Within ML-r2SCAN, rhombohedral VTcB4 (#166) is found to have a modulus of rigidity (G) of 232 GPa. the monoclinic Hf4Ni2AsP(001) surface (#6) was studied in ML-r2SCAN, where its E_vac − EF equals 3.57 eV. orthorhombic Pr20Mg5Ni3Au2 (#65) was studied in ML-r2SCAN, where its formation energy per atom equals -0.19 eV atom⁻¹. Within ML-r2SCAN, trigonal Ba3Ti3O6(BO3)2 (#157) is found to have a predicted band gap of 2.90 eV. the monoclinic MgFeSnF6(001) surface (#5) was studied in ML-r²SCAN+U, where its surface energy γ equals 0.31 J/m^2. Within ML-r2SCAN, monoclinic CsLi2InH6 (#14) is found to have a predicted band gap of 3.05 eV. Within ML-r²SCAN+rVV10, a-Ta0.89Si0.09Zr0.02O1.12N0.88 (remark: a learned potential made the glass) is found to have a formation energy E_f of -2.22 eV atom⁻¹. the monoclinic SrB2O4(001) surface (#14) (from the bulk band edges) was studied in ML-HSE06, where its ionisation energy equals 7.41 eV.